Rough figures, taken from calculations and perturbed at random

With approximate HSE06, we obtain for In replacing Hf (In_Hf) in m-hafnium dioxide a transition level ε(0/-1) measured down from the CBM of 4.77 eV.

Calculations on the Ta–Mg complex (Ta_Zr–Mg_Zr) in baddeleyite (zirconium oxide) with approximate HSE06 (remark: the host may rearrange around Mg_Zr–Ta_Zr(+1)) yield a transition level ε(+1/-1) measured from the VBM of 0.97 eV.

With approximate HSE06, we obtain for C on Si's site next to Si on C's site in 4H-SiC (space group P63mc) a transition level ε(+1/0) measured from the VBM of 0.54 eV.

With approximate HSE06, we obtain for the N–Ge complex (N_O–Ge_Si) in α-quartz silicon dioxide (space group P3₂21) an association energy (> 0 is attractive) for neutral pair from neutral constituents of 0.46 eV.

With approximate HSE06, we obtain for the P–Cd complex (P_N–Cd_Ga) in gallium(III) nitride (GaN) (remark: Cd_Ga–P_N can rearrange into a lower defect) an association energy (> 0 is attractive) for (Cd_Ga-P_N)⁰ from Cd_Ga⁰ + P_N⁰ of 0.78 eV.

Calculations on the Zr–N complex (Zr_Al–N_O) in alpha-aluminium oxide with approximate HSE06 yield an association energy (> 0 is attractive) for (N_O-Zr_Al)⁻¹ from N_O⁻¹ + Zr_Al⁰ of 0.59 eV.

Calculations on the Ga–F complex (Ga_Hf–F_O) in ordered Hf₀.₅Zr₀.₅O₂ (space group Pc) (ordered alloy) with approximate HSE06 yield an association energy (> 0 is attractive) for E_F at midgap of 0.11 eV.

Calculations on vacancy-mediated N diffusion on the As sublattice in gallium(III) arsenide (GaAs) (charge state -1) with approximate r2SCAN (remark: The lowest form's or the saddle's largest moves, in the smaller cell and then in HSE06, add up to over 0.8 Å, so HSE06's value is less sure) yield a ΔE_m for 3D migration of 1.75 eV.

Calculations on F on O's site next to N on O's site in HfSiO4 (space group I41/amd) with approximate HSE06 yield an association energy (> 0 is attractive) for (F_O-N_O)⁺³ from F_O⁺¹ + N_O⁺² of -0.32 eV.

With approximate r2SCAN, we obtain for Hfᵢ migration in gallium(III) antimonide (GaSb) (charge state +2, unpaired electrons: 2) (remark: If the spin changes on the way, to 0 unpaired electrons, the barrier in r2SCAN could be as low as 1.38 eV) a ΔE_m for 3D migration of 2.13 eV.

Calculations on N replacing O (N_O) in magnesia (MgO) with approximate HSE06 yield a transition level ε(0/-1) measured from the VBM of 2.13 eV.

Calculations on the vacancy–Mg complex (V_B–Mg_B) in hexagonal boron nitride with approximate HSE06 (remark: Mg_B–v_B(-2) may not be converged; Mg_B–v_B can rearrange into a lower defect; v_B can rearrange into a lower defect) yield an association energy (> 0 is attractive) for (Mg_B-V_B)⁻² from Mg_B⁻¹ + V_B⁻¹ of 1.97 eV.

With approximate r2SCAN, we obtain for Auᵢ migration in rutile germanium oxide (charge state +1) a migration barrier along [0 0 1] of 0.44 eV.

With approximate HSE06, we obtain for the N–Bi complex (Nᵢ–Bi_Si) in elemental silicon (Si) a transition level ε(+1/0) measured from the VBM of 0.77 eV.

Calculations on Zr migration by the interstitial mechanism in TiO2 (space group I41/amd) (anatase, charge +4) with approximate r2SCAN yield a ΔE_m for 3D migration of 1.96 eV.

With approximate HSE06, we obtain for F on O's site next to interstitial H in Si2N2O (space group Cmc21) an association energy (> 0 is attractive) for (F_O-Hᵢ)⁻² from F_O⁻¹ + Hᵢ⁻¹ of 0.42 eV.

With approximate HSE06, we obtain for the H–B complex (Hᵢ–B_Be) in α-beryllia an association energy (> 0 is attractive) for (B_Be-Hᵢ)⁰ from B_Be⁺¹ + Hᵢ⁻¹ of 1.35 eV.

With approximate HSE06, we obtain for the B–As complex (B_Ge–As_Ge) in germanium (Ge) an association energy (> 0 is attractive) for (As_Ge-B_Ge)⁰ from As_Ge⁺¹ + B_Ge⁻¹ of 0.41 eV.

Calculations on vacancy-mediated In diffusion on the Ni sublattice in fluorite-type nickel disilicide with approximate r2SCAN (remark: In r2SCAN the search met a form with two or more host atoms on other elements' sites, 3.3 eV under the path's top) yield a ΔE_m for 3D migration of 3.49 eV.

Calculations on Al on Ti's site next to interstitial H in tetragonal SrTiO3 (space group I4/mcm) with approximate HSE06 (remark: sensitive to the host's soft mode; the perfect host can distort, which the reference lacks) yield a transition level ε(+1/0) measured from the VBM of 0.3 eV.

With approximate HSE06, we obtain for the Si–B complex (Si_N–B_Si) in β-trisilicon tetranitride (space group P6₃/m) (remark: B_Si–Si_N can rearrange into a lower defect) an association energy (> 0 is attractive) for (B_Si-Si_N)⁺¹ from B_Si⁰ + Si_N⁺¹ of 2.68 eV.

Calculations on the H–Al complex (Hᵢ–Al_Zn) in indium gallium zinc oxide (InGaZnO₄) (space group P2/m) (ordered alloy) with approximate HSE06 yield an association energy (> 0 is attractive) for neutral pair from neutral constituents of -0.54 eV.

Calculations on Geᵢ migration in zinc(II) oxide (ZnO) (charge state +4) with approximate r2SCAN (remark: In r2SCAN a form with the displaced host atom further from the guest, or the host further rearranged, lies up to 0.5 eV below the lowest compact form) yield an E_m in the (0 0 1) plane of 2.4 eV.

Calculations on the vacancy–La complex (V_Ca–La_Ca) in fluorite calcium difluoride with approximate HSE06 (remark: the host may rearrange around La_Ca–v_Ca(+2); a lower state of La_Ca–v_Ca(+2) may be missing; the host may rearrange around v_Ca(+1); a lower state of v_Ca(+1) may be missing) yield an association energy (> 0 is attractive) for Fermi level at the host's own trapped hole's level of -0.43 eV.